Task: estimate the ML-r2SCAN meta-GGA result for Ba6PtLi2S in R3.
Answer: ωp 1.24 eV

Task: estimate the ML-r²SCAN with HSE06 band edges result for a Pd/F-terminated diamond(001) Schottky junction (remark: this method failed a lab check).
Answer: n-type Schottky barrier height 1.85 eV

Task: estimate the ML-r2SCAN meta-GGA result for orthorhombic Ac3SbO7 in #63.
Answer: hole effective mass mh* 1.98 m_0

Task: estimate the ML-r²SCAN with HSE06's shift result for melt-quenched amorphous Al21.5Si11.1Sc5.8O58.5N3.1 (remark: a learned potential made the glass; this method failed a lab check).
Answer: estimated band gap energy by the Tauc method 5.72 eV